Calculated results with some random noise added

approximate hybrid DFT (HSE06) predicts that Y-vacancy-assisted migration of Y-site Ca in yttrium sesquioxide [Ia-3] (bixbyite, net charge -4) (remark: The guest and the vacancy have formal charges of one sign, so they may repel, and be kept together only by the definition) has a 3D migration energy barrier E$_m$ of 2.71 eV.
approximate hybrid DFT (HSE06) predicts that Si on Hf's site in HfO2 [Pca21] has a (0/-) charge transition level above the VBM of 5.09 eV.
approximate hybrid DFT (HSE06) predicts that a vanadium-on-Si substitution complexed with a Si-on-C antisite defect in 4H-carborundum [P6$_3$mc] has an E$_b$ (positive if bound) for $\mathrm{Si_{C}}^{0}$ + $\mathrm{vanadium_{Si}}^{-}$ → ($\mathrm{Si_{C}}$–$\mathrm{vanadium_{Si}}$)$^{-}$ of 0.55 eV.
approximate hybrid DFT (HSE06) predicts that the ($\mathrm{N_{i}}$–$\mathrm{Ga_{Al}}$) defect complex in aluminium nitride has an E$_b$ (positive if bound) for Fermi energy at the valence band edge of 0.2 eV.
approximate hybrid DFT (HSE06) predicts that the ($\mathrm{Sn_{In}}$–$\mathrm{Ga_{In}}$) defect complex in cubic diindium trioxide has an E$_b$ (positive if bound) for neutral defects of -0.25 eV.
approximate hybrid DFT (HSE06) predicts that the ($\mathrm{Li_{i}}$–$\mathrm{As_{N}}$) defect complex in gallium mononitride has an E$_b$ (positive if bound) for neutral defects of -0.25 eV.
approximate hybrid DFT (HSE06) predicts that the ($\mathrm{Zn_{Si}}$–$\mathrm{Pt_{Si}}$) defect complex in elemental silicon has an E$_b$ (positive if bound) for neutral defects of 1.55 eV.
approximate hybrid DFT (HSE06) predicts that Mg on Zr's site next to interstitial H in monoclinic ZrO2 [P21/c] (remark: the host may rearrange around Mg_Zr–H_i(+1); the host may rearrange around Mg_Zr(+2)) has an E$_b$ (positive if bound) for Fermi level at the host's own trapped hole's level of -0.05 eV.
approximate hybrid DFT (HSE06) gives the ($\mathrm{V_{Al}}$–$\mathrm{N_{O}}$) defect complex in rhombohedral perovskite lanthanum aluminium oxide an E$_b$ (positive if bound) for neutral defects of 4.36 eV.
approximate DFT (r2SCAN) predicts that W-vacancy-assisted migration of W-site Sn in wolfram has a 3D migration energy barrier E$_m$ of 2.34 eV.
approximate hybrid DFT (HSE06) gives the ($\mathrm{P_{Ge}}$–$\mathrm{P_{Ge}}$) defect complex in germanium a (2+/+) charge transition level above the VBM of 0.05 eV.
approximate hybrid DFT (HSE06) predicts that the ($\mathrm{La_{Hf}}$–$\mathrm{Al_{Hf}}$) defect complex in hafnium zirconate [Pc] (an ordered alloy) (remark: the host may rearrange around Al_Hf–La_Hf(+1); the host may rearrange around Al_Hf–La_Hf(0)) has a (+/0) charge transition level above the VBM of 0.48 eV.
approximate hybrid DFT (HSE06) gives the ($\mathrm{N_{O}}$–$\mathrm{N_{O}}$) defect complex in sinoite (disilicon dinitride oxide) a (+/0) charge transition level above the VBM of 1.7 eV.
approximate hybrid DFT (HSE06) gives C on O's site next to C on O's site in alpha-Al2O3 [R-3c] (remark: a level of C_O–C_O may be missing) a (-/2-) charge transition level above the VBM of 5.37 eV.
approximate DFT (r2SCAN) predicts that vanadium migration by the interstitial mechanism in CaF2 [Fm-3m] (fluorite-type, charge +2, unpaired electrons: 3) (remark: r2SCAN's barrier changed by -0.35 eV from the smaller supercell to the larger, so it may not be converged in the cell's size) has a 3D migration energy barrier E$_m$ of 2.23 eV.
approximate hybrid DFT (HSE06) predicts that the point defect $\mathrm{V_{Mo}}$ in 2H-moly disulfide [P6$_3$/mmc] (remark: v_Mo(-3) may not be converged) has a (2-/3-) charge transition level above the VBM of 1.37 eV.